Predictions of a model fitted to DFT for materials that may not exist.

We ran ML-r2SCAN+rVV10 on SnSiTe glass (atomic ratio Sn:Si:Te = 10:22:68) (remark: a learned potential made the glass) and found that its Young's modulus is 18.3 GPa.
We ran ML-HSE06 on the (111) face of Sr5CoO6 (space group #12) (from the bulk band edges) and found that its ionization potential (IP) is 4.00 eV.
When a neutral Cu vacancy in Pd2CuAl3 (space group P-3m1) (Cu-rich) is calculated with ML-r²SCAN, the defect formation enthalpy ΔH_f is 0.20 eV.
We ran ML-HSE06 on the (118) surface of Cd5Te3S2 (space group I-4m2) (from the bulk band edges) and found that its ionization potential (IP) is 5.85 eV.
When MnNi3Zn4 (space group #71) is calculated with ML-r²SCAN, the ΔH_f is -0.20 eV per atom.
We ran ML-r²SCAN on AgCu2Zn3 (space group P4/mmm) and found that its ΔH_f is -0.07 eV per atom.
We ran ML-r²SCAN on Fe-doped Au at 400 K and found that its grain-boundary segregation free energy ΔG_seg is -0.09 eV.
When SbTeSe glass (atomic ratio Sb:Te:Se = 19:27:54) is calculated with ML-r2SCAN+rVV10 (remark: a learned potential made the glass), the formation energy per atom (E_form) is -0.02 eV per atom.
We ran ML-r2SCAN with HSE06 band edges on the Ge (111)/TaNi2Ga interface (remark: this method failed a lab check) and found that its Schottky barrier height for electrons is 0.54 eV.
When Y–Zn–O glass (34.7 at.% Y, 6.6 at.% Zn and 58.7 at.% O) is calculated with ML-r²SCAN (remark: a learned potential made the glass), the ε_s is 18.0.
We ran ML-r²SCAN on crystalline Sr on amorphous Al2O3 with 2 O/nm² between them (remark: a learned potential made the glass) and found that its rigid work of separation is 2.68 J/m2.
We ran ML-r2SCAN with HSE06's shift on La–Al–Hf–O glass (29.1 at.% La, 7.1 at.% Al, 3.1 at.% Hf and 60.6 at.% O) (remark: a learned potential made the glass; this method failed a lab check) and found that its predicted optical band gap (Tauc) is 5.20 eV.
When the (0001) surface of HfScNi3Ir3 (space group P-6m2) is calculated with ML-RPBE, the RPBE-calculated hydrogen adsorption energy ΔE_H* is -0.71 eV.
When ML MoSe2 in contact with NiTe2 is calculated with ML-r2SCAN+rVV10 with HSE06 band edges (remark: this method failed a lab check), the Schottky barrier height for electrons is 0.80 eV.
When Sn–Ge–Zn–O glass (24.2 at.% Sn, 6.6 at.% Ge, 3.8 at.% Zn and 65.4 at.% O) is calculated with ML-r2SCAN+rVV10 (remark: a learned potential made the glass), the formation energy per atom (E_form) is -1.71 eV per atom.
We ran ML-r²SCAN on the AlSb (110)/Y3Si5 interface and found that its interface energy is 0.24 J/m2.